{"formula": "In2WO3", "sg": "P1", "xc": "ML-r2SCAN meta-GGA", "heat of formation [eV per atom]": -1.55}
{"formula": "Mg3Tc on a-HfO2", "xc": "ML-r2SCAN meta-GGA", "remark": "a learned potential made the glass", "unrelaxed work of separation [J/m²]": 1.89}